At the ML-r2SCAN+rVV10 level, the VTe$_2$/monolayer HfSe$_2$ junction shows an unrelaxed work of separation W$_{sep}$ of 0.27 J/m². According to ML-r²SCAN, the (010) face of NiCdS$_2$ (space group Pna2$_1$, orthorhombic) (from the bulk band edges) has an ionization potential (IP) of 5.72 eV.